Machine-learning estimates, not calculations

I-42m Cu2CdSnS4(001) on Pnma Sb2S3(101) by ML-estimated r2SCAN+rVV10 => interface separation energy 0.3 J/m2
P4/mmm TiAl (001)/Pm-3m LaPb3 (100) interface by ML-estimated r2SCAN+rVV10 => interface separation energy 2.58 J/m2